Formula	Space group	Functional	Estimated bandgap energy [eV]
Ag1 Hg1 O4 V1	#62	ML-GW (G0W0 from HSE06)	3.31
Cs1 Pu1 Te3 V1	#11	ML-DFT-HSE06	0.46
Li1 O3 Rb1 Th1	#2	ML-DFT-HSE06	5.24
F7 In1 Pd2	#9	ML-DFT-HSE06	3.17
KAl3Pt2S6O4	P3m1	ML-DFT-HSE06	1.45
Li2B3O4N	Cmc21	ML-DFT-HSE06	8.34
Ag1 Cs8 In11	#167	ML-DD-r²SCANH with r²SCAN's spin-orbit coupling	1.00
As26 I1 In26 Tl1	#160	ML-HSEsol	0.28
Au1 Cs8 Ga3 In5 Tl3	#148	ML-GW (G0W0 from r²SCAN)	1.21
La1 Mn1 O5 Sb1	#55	ML-DFT-HSE06	2.00
Al16 As15 Sb2	#187	ML-HSE06+D3	0.21
Eu4 F3 Ga2 O11 Zr4	#166	ML-DFT-HSE06	0.78
Ca2 Cs1 H2 N1	#164	ML-DFT-HSE06	2.16
KLaCu2B2Se6	P-3	ML-DFT-HSE06	2.60
As3 Co2 Cr1 O24 S6	#166	ML-DFT-HSE06	4.01
As2 O18 Sb1 Sc3 Sr6	#14	ML-DFT-HSE06	5.02
Ca2Ir2Se3S3	P3m1	ML-DFT-HSE06	0.19
K1 Na1 O11 P2 Rb2 Re2	#146	ML-DFT-HSE06	2.80
F6 O1 Pb2 V1	#15	ML-DFT-HSE06	3.99
Sr3Ge2B6O16	P-1	ML-DFT-HSE06	6.58
LiUTa6VCd3O22	P-1	ML-DFT-HSE06	1.94
Ba1 O6 Pd1 Sn2	#15	ML-DFT-HSE06	2.66
Ga4 S5 Se2	#14	ML-evGW0	3.23
Be2Cd2GeBr6Cl4	Ibam	ML-DFT-HSE06	4.00